Approximate values from a learned model for known or invented materials (not first-principles results):

Crystal & Space group & Method & Vibrational free energy (200 K) [meV/atom] \\
\hline
tetragonal CuGaMg₂S₄Sb₃Se₄ & I-42m, No. 121 & ML-r²SCAN+rVV10 & 5.0 \\
monoclinic O₇Ti₂Tl₂ & C2/m, No. 12 & ML-DFT-r2SCAN & 46.9 \\
Na2InGaTe2Se2 & C2 & ML-r²SCAN+rVV10 & -12.2 \\
monoclinic FeO₄S & P2₁/c, No. 14 & ML-r²SCAN+U & 79.9 \\
triclinic F₁₃KLa₄ & P1, No. 1 & ML-DFT-r2SCAN & 24.1 \\
trigonal AlC₃Ho₃ & P3m1, No. 156 & ML-DFT-r2SCAN & 41.1 \\
monoclinic O₆PbTi₂ & C2/m, No. 12 & ML-DFT-r2SCAN & 56.9 \\
orthorhombic Ag₃F₈Ta & C222, No. 21 & ML-r²SCAN+rVV10 & 14.7 \\
tetragonal CuFeI₆Ni & P4₂nm, No. 102 & ML-r²SCAN+U & -23.1 \\
SbTe3 & Cmcm & ML-r²SCAN+rVV10 & -28.1 \\
tetragonal GaNb₂O₈Sc & P-4m2, No. 115 & ML-DFT-r2SCAN & 62.4 \\
Tl3V5O14 & P31m & ML-DFT-r2SCAN & 45.0 \\
rhombohedral CaN₃O₆Rb & R3, No. 146 & ML-DFT-r2SCAN & 63.3 \\
cubic C₃NZr₄ & Pm-3m, No. 221 & ML-DFT-r2SCAN & 60.2 \\
tetragonal CrF₄Pb & I4/mcm, No. 140 & ML-r²SCAN+U & 17.6 \\
monoclinic C₂IO₆Y & C2/c, No. 15 & ML-DFT-r2SCAN & 86.0 \\
cubic N₈VZr₇ & Fm-3m, No. 225 & ML-DFT-r2SCAN & 54.5 \\
cubic FeNi₄Y & F-43m, No. 216 & ML-DFT-r2SCAN & 12.1 \\
monoclinic BS₄SrY & P2₁/m, No. 11 & ML-DFT-r2SCAN & 29.9 \\
La2MgIrSe6 & P21/c & ML-DFT-r2SCAN & -2.4 \\
triclinic Ba₆Bi₆Eu₃Ga₆P₈ & P1, No. 1 & ML-r²SCAN+rVV10 & -9.2 \\
tetragonal Al₁₂La & I4/mmm, No. 139 & ML-DFT-r2SCAN & 22.8 \\
Si7H6FNO4 & C2/c & ML-r²SCAN+rVV10 & 130.1 \\
Ba3BeIrO6 & R-3c & ML-DFT-r2SCAN & 40.8 \\